Neural-network predictions (not first-principles results)

ML-r²SCAN+U run on V₂(PO₄)₃ (P1̄, No. 2), at 300 kelvin finished: isotopically pure lattice thermal conductivity = 3.1 W/(m K)
ML-r²SCAN+U run on HfMg₂MoW₂S₁₂ (P1, No. 1), at 300 kelvin finished: isotopically pure lattice thermal conductivity = 7 W/(m K)
ML-r2SCAN run on BaTiWO₆ (R3̄m, No. 166) finished: mean lattice thermal conductivity with one isotope of each element at 300 K by the Boltzmann equation in r2SCAN = 2.1 W/(m K)
ML-r2SCAN run on Sr₆SnO₈ (Fm3̄m, No. 225), at 300 kelvin finished: isotopically pure lattice thermal conductivity = 5 W/(m K)
ML-r2SCAN run on CsNa₂Ga₃Al₄S₁₂ (P2₁, No. 4), temperature: 300 finished: mean lattice thermal conductivity with one isotope of each element at 300 K by the Boltzmann equation in r2SCAN = 0.9 W/(m K)
ML-r2SCAN run on GaSbS (Pnma), temperature: 300 finished: mean lattice thermal conductivity with one isotope of each element at 300 K by the Boltzmann equation in r2SCAN = 7 W/(m K)
ML-r²SCAN+rVV10 run on AgCuIn₂Te₂S₂ (C2, No. 5), at 300 kelvin finished: isotopically pure lattice thermal conductivity = 1.6 W/(m K)
ML-r2SCAN run on strontium hexafluorogermanate (SrGeF₆) (R3̄m, No. 166), at 300 kelvin finished: isotopically pure lattice thermal conductivity = 1.9 W/(m K)
ML-r²SCAN+rVV10 run on Li₂ZnHfO₄ (Pc, No. 7) finished: mean lattice thermal conductivity with one isotope of each element at 300 K by the Boltzmann equation in r2SCAN = 9 W/(m K)
ML-r²SCAN+rVV10 run on Rb3AsPt6Rh4Se19 (P-31m) finished: mean lattice thermal conductivity with one isotope of each element at 300 K by the Boltzmann equation in r2SCAN = 2.8 W/(m K)
ML-r2SCAN run on Al₂Tl₂VRuO₁₂ (P4₂nm, No. 102), at 300 kelvin finished: isotopically pure lattice thermal conductivity = 5 W/(m K)
ML-r2SCAN run on Ca₂Sb₂O₅ (Pnma, No. 62), at 300 kelvin finished: isotopically pure lattice thermal conductivity = 3 W/(m K)